According to ML-DFT (r2SCAN), the (101) surface of V4GeB [P4/nbm] has a surface energy σ of 2.74 J/m2.
According to ML-r2SCAN with hybrid band edges, a film of a-Si<sub>0.8</sub>Y<sub>0.2</sub>O<sub>1.9</sub> on 4H-SiC (remark: a learned potential made the glass; this method failed a lab check) has a CBO (Si<sub>0.8</sub>Y<sub>0.2</sub>O<sub>1.9</sub> relative to 4H-SiC) of 2.42 eV.
At the ML-HSE06+SOC level, a GaSb<sub>0.9375</sub>As<sub>0.0625</sub>/Ga<sub>0.625</sub>Al<sub>0.375</sub>Sb heterostructure, (001) orientation, at the in-plane lattice constant of AlSb (remark: this method failed a lab check) shows a CBM of Al<sub>0.375</sub>Ga<sub>0.625</sub>Sb relative to GaAs<sub>0.0625</sub>Sb<sub>0.9375</sub> of 0.43 eV.
According to ML-DFT (r2SCAN), Fe<sub>2</sub>GeSe<sub>5</sub>(112) surface [P4<sub>2</sub>/mbc] has an ionization potential of 5.59 eV.
According to ML-DFT (r2SCAN), B in Mo at 800 K has a segregation free energy at grain boundaries (ΔF<sub>seg</sub>) of -2.91 eV.
According to ML-DFT (r2SCAN), Al<sub>3</sub>InMg<sub>4</sub>Se<sub>10</sub> [P-1] (calculated at 300 K) has a κ<sub>L</sub> (isotopically pure) of 1.68 W/(m·K).
At the ML-r2SCAN+rVV10 level, amorphous Hf<sub>13.6</sub>Al<sub>8.6</sub>Zr<sub>7.2</sub>Y<sub>6.5</sub>O<sub>64.2</sub> (remark: a learned potential made the glass) shows a ΔE<sub>f</sub> of -3.64 eV per atom.
According to ML-hybrid DFT (HSE06), the (100) surface of Al2Te4O11 [P21/c] (from the bulk band edges) has an ionization potential of 6.94 eV.
At the ML-r2SCAN+rVV10 level, Au<sub>7</sub>K<sub>8</sub>Sb<sub>4</sub> [P-62m] shows a K<sub>0</sub> of 26.2 GPa.
At the ML-r2SCAN+rVV10, averaged at 300 K level, F<sub>18</sub>Ge<sub>3</sub>Li<sub>4</sub>Sb<sub>2</sub> [R-3c] shows a direction-averaged hole mass of 7.8 mₑ.
According to ML-G0W0 with spin-orbit coupling, MnS<sub>6</sub>Sr<sub>5</sub> [C2/m] has an estimated band-gap energy of 3.71 eV.
At the ML-r2SCAN+rVV10 with HSE06 band edges level, the orthorhombic BiInO<sub>3</sub>(110)/orthorhombic SrCO<sub>3</sub>(001) heterointerface shows a VBM of BiInO<sub>3</sub> relative to SrCO<sub>3</sub> of 0.99 eV.
At the ML-DFT (r2SCAN) level, the (02-21) surface of RhIr [R-3m] shows a work function Φ of 5.16 eV.
At the ML-DFT (r2SCAN) level, Mg4V6Cd3Ni2O24 [P-1] shows a conduction-band effective mass of 12.3 mₑ.
At the ML-DFT (r2SCAN) level, MgRhSc<sub>3</sub>Se<sub>3</sub>Te<sub>4</sub> [I2<sub>1</sub>2<sub>1</sub>2<sub>1</sub>] shows a hole effective mass of 0.62 mₑ.
According to ML-r2SCAN+rVV10, CsRbS<sub>4</sub>W [P2<sub>1</sub>/m] has a conduction-band effective mass of 1.63 mₑ.
According to ML-r2SCAN+rVV10, Pa-3 CuS2(110) on P-4m2 CdZnTe2(100) [zincblende (110)] (remark: this method failed a lab check) has a W<sub>sep</sub> of 0.47 J/m2.
At the ML-r2SCAN+rVV10 level, N<sub>2</sub>O<sub>7</sub>Ti [Cmc2<sub>1</sub>] (remark: without LO-TO splitting) shows a highest phonon wavenumber at q = 0 (without LO–TO splitting) of 1772 cm^-1.
At the ML-r2SCAN+rVV10 level, a neutral missing Se atom in Cu<sub>2</sub>HgSe<sub>3</sub> [Cc] (Se-rich limit) shows an energy of formation of 1.07 eV.
At the ML-hybrid DFT (HSE06) level, Mn<sub>2</sub>Se<sub>4</sub>Si olivine shows an estimated band-gap energy of 2.00 eV.
At the ML-r2SCAN+D4 level, O<sub>12</sub>PuRaSeTa<sub>2</sub>Zn [P2<sub>1</sub>2<sub>1</sub>2] shows a low-frequency dielectric constant of 18.8.
At the ML-r2SCAN+rVV10 with HSE06 band edges level, P-31m SrSb2O6(10-12) on P63/mmc BN(0001) shows a VBM of SrSb<sub>2</sub>O<sub>6</sub> relative to BN of -2.01 eV.
At the ML-HSE06+SOC level, an Al<sub>0.3125</sub>In<sub>0.6875</sub>As/In<sub>0.0625</sub>Al<sub>0.9375</sub>As<sub>0.125</sub>Sb<sub>0.875</sub> heterostructure, (110) orientation, at the in-plane lattice constant of GaAs (remark: this method failed a lab check) shows a VBM of In<sub>0.6875</sub>Al<sub>0.3125</sub>As relative to In<sub>0.0625</sub>Al<sub>0.9375</sub>As<sub>0.125</sub>Sb<sub>0.875</sub> of -0.59 eV.
According to ML-r2SCAN+rVV10, LaTe<sub>3</sub>(010) surface [Cmcm] has a work function Φ of 5.14 eV.